Rough figures, taken from calculations and perturbed at random

h-boron nitride in P63/mmc, no. 194, (Si_B + C_N) complex / approximate HSE06 (remark: C_N–Si_B(-2) may not be converged) / (2−/0) defect level above the top of the valence band: 4.91 eV